Learned estimates of DFT results for materials that may not exist (not first-principles results):

Calculations on InZn2PN4 (space group Pmn2_1, orthorhombic) with ML-HSE06 yield an estimated bandgap energy of 2.78 eV.
Calculations on CrCuRu2Pt4 (space group P4/mmm) with ML-r2SCAN yield an estimated bandgap energy of 0.00 eV.
With an ML model of a dielectric-dependent hybrid with spin–orbit coupling, we obtain for Na0.5Ag0.5TaO3/CaHf0.25Ti0.75O3 on PbSnO3(001) (remark: this method failed a lab check) an Ec(CaHf0.25Ti0.75O3) - Ec(Na0.5Ag0.5TaO3) of -0.09 eV.
Calculations on a film of crystalline Mg3NbN4 on amorphous ZrO2, with 2 O/nm² at the interface with ML-r2SCAN (remark: a learned potential made the glass) yield an unrelaxed interfacial separation energy per unit area of 3.98 J m-2.
Calculations on ReO3 on a 4H-SiC(000-1) substrate with ML-r2SCAN with HSE06 band edges (remark: this method failed a lab check) yield an electron barrier height of 2.09 eV.
With ML-r2SCAN, we obtain for HgNb6Sr3As2O22 (space group P2, monoclinic) (at 300 K) an isotopically pure lattice thermal conductivity of 1.31 W/(m·K).
With ML-r2SCAN, we obtain for BiCo6Sc15Sb2 (space group Imma, orthorhombic) a shear modulus of 45.2 GPa.
Calculations on Cs2CdBrCl3 (space group Immm) with ML-r2SCAN+rVV10 yield an electron band mass of 0.45 mₑ.
With ML-r2SCAN, we obtain for Sn8Ni9Zr8 (space group F-43m, cubic) a Drude plasma frequency of 1.54 eV.
Calculations on ordered Rb0.375K0.5Na0.125F (space group C2/m, monoclinic) with ML-r2SCAN yield an electron band mass of 0.53 mₑ.
With an ML model of a dielectric-dependent hybrid with spin–orbit coupling, we obtain for the β-AlIn0.5Ga0.5O3–β-Al1.25In0.25Ga0.5O3 heterointerface, coherently strained to (−201)-oriented β-Al0.25Ga1.75O3 (remark: this method failed a lab check) an Ec(β-Al1.25In0.25Ga0.5O3) - Ec(β-AlIn0.5Ga0.5O3) of 0.50 eV.
With ML-r2SCAN, we obtain for a film of crystalline W3Cr on amorphous Al2O3, with 4.5 O/nm² at the interface (remark: a learned potential made the glass; this method failed a lab check) an effective work function (EWF) of 4.49 eV.
With ML-r2SCAN+rVV10, we obtain for CaS(100) on top of Cu2CdGeSe4(001) (remark: this method failed a lab check) a W_sep of 0.66 J m-2.
With ML-r2SCAN+rVV10 with HSE06 band edges, we obtain for the single-layer MoSe2/Rh(110) interface (remark: this method failed a lab check) an electron barrier height of 0.87 eV.
With ML-r2SCAN with HSE06 band edges, we obtain for ScGa2 on GaAs(110) (remark: this method failed a lab check) an electron barrier height of 0.46 eV.
With ML-r2SCAN+U, we obtain for SrMgMo3S8 (space group Pmmm) a compression modulus of 48.9 GPa.